# Surrogate-model predictions for known or invented materials (not first-principles results)

## RbK2P3H9N3O9 in No. 2
ML-r2SCANh results
total (electronic + ionic) dielectric constant: 5.72

## Pb3Re3ClO12F2 in No. 11
ML-r2SCAN+D4 results
B_0: 36.3 GPa

## a-B0.46Si0.45Mg0.09O1.68
ML-r2SCAN+rVV10 results
remark: a learned potential made the glass
ΔE_f: -2.76 eV per atom

## SrLaAlSeS2 in Cmcm
ML-HSE06 results
predicted E_gap: 0.10 eV

## CaCl2(010) (Pnnm) grown on AlP(110) (F-43m)
ML-r2SCAN+rVV10 with HSE06 band edges results
barrier height for holes going from CaCl2 to AlP: -2.64 eV

## Cs10O3Cl4 in No. 139
ML-r2SCAN+rVV10 results
electron effective mass: 0.45 mₑ

## Ba3W2O9(01-12) (R-3c) with a TiAlN2(001) (P4/mmm) [rock salt (100)] overlayer
ML-r2SCAN+rVV10 results
remark: this method failed a lab check
ideal work of separation: 1.18 J/m2

## amorphous Si56Mg23Al21 oxide
ML-r2SCAN results
remark: a learned potential made the glass
predicted gap with tail states: 4.41 eV

## GaSbSiSe2 in P63mc, at 300 K
ML-r2SCAN+rVV10 results
lattice thermal conductivity κ_pure of isotopically pure material: 10.8 W/mK

## TiPdAu2 in No. 123
ML-r2SCAN results
plasma frequency: 4.42 eV

## In0.5Al0.0625Ga0.4375P/Cd0.75Mg0.25S0.6875Se0.3125 on In0.125Ga0.875As(001)
ML-HSE06 + spin-orbit coupling results
remark: this method failed a lab check
barrier height for electrons going from In0.5Al0.0625Ga0.4375P to Cd0.75Mg0.25S0.6875Se0.3125: -0.52 eV

## In2MgTe3Se in No. 166
ML-r2SCAN+rVV10 results
predicted E_gap: 0.79 eV

## Co3MnGe2 in No. 51
ML-r2SCAN results
predicted E_gap: 0.00 eV

## Ir5CuFe8Ga7Ta3 in No. 156
ML-r2SCAN results
predicted E_gap: 0.00 eV

## Co2CdMgTe4 in No. 121, missing Mg atom, at the defect's most favorable μ limit
ML-r2SCAN+rVV10 with HSE06 band edges results
remark: further charges may be stable
energy of defect formation with the Fermi level at the gap centre: 0.62 eV

## HfPtSn in F-43m, (110) surface
ML-r2SCAN results
surface energy per unit area: 2.02 J/m2